At the ML-r2SCAN meta-GGA level, K6Tc3Au4F28 (P1) shows a longitudinal sound velocity of 2.63 km/s.

According to ML-r2SCAN meta-GGA, YNbRh2Bi2 (#31) (300 K) has a κ_lat of 5.9 W m-1 K-1.

According to ML-r2SCAN meta-GGA, MnNiCu4Zn2 (#123) has a reflectivity for light of wavelength 633 nm of 62.6 %.

At the ML-r2SCAN+rVV10 level, HfSbTe4 (C2/m) shows an unscreened free-electron (Drude) plasma energy of 3.10 eV.